Surrogate-model predictions

MgAl2O4(100) deposited on BeTe(100) | ML-estimated r2SCAN+rVV10 | ideal work of separation 2.67 J/m2